Calculated results with some random noise added

Task: estimate the approximate HSE06 result for calcium replacing a hafnium atom paired with a copper interstitial in monoclinic HfO2.
Answer: fixed-charge binding energy for Ca_Hf(-2) + Cu_i(-1) → Ca_Hf–Cu_i(-3) -0.24 eV

Task: estimate the approximate HSE06 result for the nearest-neighbour pair of a vacancy on the Sr sublattice and an empty Sr lattice site in tetragonal SrTiO3 (remark: sensitive to the host's soft mode; the perfect host can distort, which the reference lacks; v_Sr–v_Sr(-4) may not be converged).
Answer: binding energy (positive if they attract) (v_Sr(-2) + v_Sr(-2) → v_Sr–v_Sr(-4)) -0.43 eV

Task: estimate the approximate HSE06 result for B substituting for N as a nearest neighbour of Al on the B sublattice in h-BN (space group P63/mmc).
Answer: binding energy (positive if they attract) (between neutral defects) 0.59 eV

Q: What does approximate HSE06 give for B on Si's site next to interstitial Ni in silicon?
A: The energy of the 0/-1 transition above the valence band top is 0.54 eV.

Q: What does approximate HSE06 give for Al on Hf's site next to La on Zr's site in Hf0.5Zr0.5O2 in hafnia's polar orthorhombic form, with Hf and Zr in alternate (001) planes (remark: the host may rearrange around Al_Hf–La_Zr(+1); a lower state of Al_Hf–La_Zr(+1) may be missing; Al_Hf–La_Zr(0) can rearrange into a lower defect; the host may rearrange around Al_Hf–La_Zr(0); Al_Hf–La_Zr can rearrange into a lower defect)?
A: The transition level for +1/0 relative to the VBM is 0.95 eV.

Q: What does approximate r2SCAN give for the +5 state of Ta in interstitial configuration in InGaZnO4 (space group P2/m) (ordered crystalline) (remark: The r2SCAN search in the smaller supercell gave a path whose top lies 0.4 eV above this path's highest saddle in that same cell; In r2SCAN a form with the displaced host atom further from the guest, or the host further rearranged, lies up to 1.2 eV below the lowest compact form)?
A: The energy barrier for diffusion (excluding formation) (along [0 1 0]) is 1.32 eV.

Q: What does approximate HSE06 give for Ca at a Ga site paired with a Fe atom occupying a Ga site in beta-Ga2O3?
A: The transition level above valence band (+1/0) is 0.97 eV.

Q: What does approximate HSE06 give for a single Ge atom replacing Ga adjacent to a single Ca atom replacing Ga in wurtzite GaN?
A: The equilibrium binding energy at mid-gap is 0.2 eV.

Task: estimate the approximate HSE06 result for a complex of La in place of one Zr atom and a Sc atom occupying a Zr site in monoclinic ZrO2 (remark: the host may rearrange around La_Zr–Sc_Zr(+1); a lower state of La_Zr–Sc_Zr(+1) may be missing; the host may rearrange around La_Zr(+2); the host may rearrange around Sc_Zr(+1)).
Answer: binding energy with the Fermi level at the host's own trapped hole's level 1.5 eV

Task: estimate the approximate HSE06 result for a H atom at an interstitial site beside B substituting for Si in HfSiO4 (space group I41/amd).
Answer: transition level above valence band (0/-2) 5.59 eV

Q: What does approximate HSE06 give for gallium substituting for indium paired with a silicon atom occupying an indium site in bixbyite In2O3 (space group Ia-3)?
A: The E_B (neutral) is -0.05 eV.

Task: estimate the approximate HSE06 result for Sn at a site normally held by Ga and Si at a site normally held by As side by side in zinc-blende GaAs (space group F-43m).
Answer: binding energy (positive if they attract) (between neutral defects) 2.16 eV